Estimates for ideal, clean interfaces

Calculations on TaMoN(001) [P4/nmm]/Bi(01-12) [R-3m] with ML-r2SCAN+rVV10 yield a work of separation of 1.01 J/m².
Calculations on R-3m RbTmO2(0001) on I41/amd TbPO4(100) with ML-r2SCAN+rVV10 yield a work of separation of 0.47 J/m².
With ML-r2SCAN+rVV10, we obtain for Hf2Te(001) [C2/m]/Pb(100) [Fm-3m] a work of separation of 0.91 J/m².
With ML-r2SCAN+rVV10, we obtain for Cu3Sn(100) [Pmmn]/Li(110) [Im-3m] a work of separation of 1.83 J/m².
With ML-r2SCAN+rVV10, we obtain for NdTe(100) [Fm-3m]/GaN(10-10) [P63mc] (remark: this method failed a lab check: work of separation) a work of separation of 1.38 J/m².
Calculations on W2C(010) [Pbcn]/Pr2O2Se(0001) [P-3m1] with ML-r2SCAN+rVV10 (remark: this method failed a lab check: work of separation) yield a work of separation of 2.32 J/m².
Calculations on Pt(111) [Fm-3m]/P2O5(100) [Pnma] with ML-r2SCAN+rVV10 (remark: this method failed a lab check: work of separation) yield a work of separation of 0.31 J/m².
Calculations on TlInSe2(100) [I4/mcm]/RbLuSe2(0001) [R-3m] with ML-r2SCAN+rVV10 yield a work of separation of 0.28 J/m².
Calculations on Fm-3m CdO(100) on F-43m InSb(100) with ML-r2SCAN+rVV10 yield a work of separation of 0.79 J/m².
Calculations on TaS2(0001) [P63/mmc]/SrN6(113) [Fddd] with ML-r2SCAN+rVV10 (remark: this method failed a lab check: work of separation) yield a work of separation of 0.33 J/m².
With ML-r2SCAN+rVV10, we obtain for Xe(100) [Fm-3m]/LaSeF(0001) [P63/mmc] a work of separation of 0.27 J/m².
With ML-r2SCAN+rVV10, we obtain for Tl(0001) on Si-ended Mo5Si3(110) (W5Si3 structure) (remark: this method has passed no lab check, and failed one on pairs that react) a work of separation of 1.2 J/m².